{"compound": "Sr11Ge3Ru8O37", "space_group": "R-3m", "method": "ML-r2SCAN meta-GGA", "average LO phonon energy [meV]": 58}
{"compound": "Ba16Ca2Sn6SbAs19", "space_group": "P-1", "method": "ML-r²SCAN+rVV10 and r²SCAN", "average LO phonon energy [meV]": 18}
{"compound": "Cd2InTaN4", "space_group": "Pmn2_1", "method": "ML-r2SCAN meta-GGA", "average LO phonon energy [meV]": 65}
{"compound": "Be2Al4Fe6S3O11", "space_group": "Cmc2_1", "method": "ML-r2SCAN meta-GGA", "average LO phonon energy [meV]": 62}